Estimated by a model fitted to DFT

With ML-estimated HSE06, we obtain for the first-neighbour pair formed by Co at an interstitial site and interstitial F in m-ZrO2 a complex binding energy, Co_i(+3) + F_i(0) → Co_i–F_i(+3) of 0.29 eV.
With ML-predicted HSE06, we obtain for a silicon atom occupying a nitrogen site next to tungsten replacing a gallium atom in wurtzite GaN a binding energy (positive if they attract) (Fermi level at mid-gap) of 2.05 eV.
Calculations on a Co atom at an interstitial site paired with a Cu atom at an interstitial site in c-Si with ML-HSE06 yield a binding energy (attraction positive) for Co_i(+1) + Cu_i(0) → Co_i–Cu_i(+1) of 0.29 eV.
With surrogate HSE06, we obtain for a single Ni interstitial directly beside substitutional Ta on the Hf site in polar orthorhombic HfO2 an association energy for Ta_Hf(-3) + Ni_i(-2) → Ta_Hf–Ni_i(-5) of 0.75 eV.